MgNaO₂ (Cmcm, No. 63), neutral vacancy on the O sublattice (V_O), O-rich by ML-r2SCAN meta-GGA -> formation enthalpy 1.07 eV